At the ML-r²SCAN with HSE06 band edges level, N_S in tetragonal ordered Cd0.5Zn0.5S [P-4m2] (remark: further charges may be stable) shows a transition level above valence band (0/-1) of 0.6 eV.
At the ML-HSE level, PbTeSe3 [Pnma] shows an estimated band gap of 1.1 eV.
At the ML-r²SCAN level, a-Mo73Pd27 (at.%) (remark: a learned potential made the glass) shows a density of 10.4 g/cm³.
At the ML-r²SCAN on a learned potential's paths level, Ir migration by the vacancy mechanism in Ir5SiB2 [I4/mcm] (path: the easiest) shows a migration barrier of 2.5 eV.
At the ML-r²SCAN level, the tetragonal Y2MgNi3Ge4 (001) surface [P-4m2] shows a surface energy of 1.5 J/m².
According to ML-r²SCAN+rVV10, triclinic C8H10MgN4O8 [P-1] has a hole mass of 11 m_e.
At the ML-HSE06 + spin-orbit coupling level, the InAlP (In content 25%)–In0.5Al0.3125Ga0.1875As heterointerface, coherently strained to (001)-oriented InP (remark: this method failed a lab check) shows an electron barrier from the first layer into the second of -0.1 eV.
At the ML-r²SCAN+rVV10 with HSE06 band edges level, the Ti5Si4 (001)/NaF (100) interface (remark: this method failed a lab check) shows an electron barrier of 2.0 eV.
At the ML-r²SCAN level, Ag3In on AlN(000-1) shows an interface energy of 1.8 J/m².
At the ML-r²SCAN+rVV10 with HSE06 band edges level, S on P's site in Cu3PSe2S2 [C2] (remark: further charges may be stable) shows a transition level above valence band (0/-1) of 0.8 eV.
According to ML-HSE06 + spin-orbit coupling, the InGaP (In content 50%)–In0.3125Al0.5625Ga0.125As heterointerface, coherently strained to (001)-oriented InP (remark: this method failed a lab check) has a hole barrier from the first layer into the second of 0.0 eV.
According to ML-r²SCAN, amorphous SiO2/HfO2 with a mixed-oxide dipole layer (75% Sn, 25% Ra) (remark: a learned potential made the glass; this method failed a lab check; the HfO2 is largely crystalline) has a threshold shift of -0.42 V.